Rough figures, taken from calculations and perturbed at random

When a complex of a germanium substitutional on zirconium and a silicon substitutional on zirconium (Ge_Zr–Si_Zr) in monoclinic ZrO2 (P21/c, No. 14) is calculated with approximate HSE, the pairing energy (positive if bound) for (Ge_Zr–Si_Zr)^0 formed from Ge_Zr^0 + Si_Zr^0 is 0.65 eV. When a complex of a barium substitutional on hafnium and a strontium substitutional on hafnium (Ba_Hf–Sr_Hf) in monoclinic HfO2 is calculated with approximate HSE (remark: the host may rearrange around Ba_Hf(0)), the pairing energy (positive if bound) for (Ba_Hf–Sr_Hf)^2- formed from Ba_Hf^0 + Sr_Hf^2- is 1 eV. We ran approximate HSE on a complex of a beryllium substitutional on gallium and a fluorine substitutional on nitrogen (Be_Ga–F_N) in wurtzite GaN and found that its pairing energy (positive if bound) for (Be_Ga–F_N)^1+ formed from Be_Ga^1- + F_N^2+ is 1.86 eV. We ran approximate HSE on C on Si's site next to N on C's site in 3C-SiC (F-43m) and found that its pairing energy (positive if bound) for neutral defects is 0.55 eV. We ran approximate HSE on a complex of a hafnium substitutional on aluminum and a nitrogen substitutional on oxygen (Hf_Al–N_O) in θ-Al2O3 and found that its pairing energy (positive if bound) for neutral defects is 4 eV. We ran approximate HSE on a complex of a sulfur substitutional on nitrogen and a nitrogen vacancy (S_N–V_N) in wurtzite AlN (P63mc, No. 186) and found that its pairing energy (positive if bound) for (S_N–V_N)^2- formed from S_N^0 + V_N^2- is 1.91 eV. When a complex of an arsenic substitutional on silicon and a phosphorus substitutional on silicon (As_Si–P_Si) in zinc blende SiGe (alloy in an ordered configuration) is calculated with approximate HSE (remark: As_Si–P_Si(+1) can rearrange into a lower defect; As_Si–P_Si can rearrange into a lower defect; P_Si(+1) can rearrange into a lower defect), the pairing energy (positive if bound) for neutral defects is 0.1 eV. We ran approximate HSE on a complex of an aluminum substitutional on silicon and a boron substitutional on silicon (Al_Si–B_Si) in alpha-quartz SiO2 (remark: the host may rearrange around Al_Si–B_Si(+1)) and found that its pairing energy (positive if bound) for (Al_Si–B_Si)^1+ formed from Al_Si^0 + B_Si^1+ is 1.14 eV. When P on Si's site next to Ti on Si's site in beta-Si3N4 (P63/m) is calculated with approximate HSE, the pairing energy (positive if bound) for (P_Si–Ti_Si)^2- formed from P_Si^1- + Ti_Si^1- is 0.02 eV. We ran approximate HSE on a complex of a lanthanum substitutional on hafnium and interstitial hydrogen (La_Hf–H_i) in hafnium zirconium oxide (HfZrO4) (Pc, No. 7) (alloy in an ordered configuration) (remark: the host may rearrange around La_Hf–H_i(+2); the host may rearrange around La_Hf(+1)) and found that its pairing energy (positive if bound) for (La_Hf–H_i)^2+ formed from La_Hf^1+ + H_i^1+ is 0.11 eV.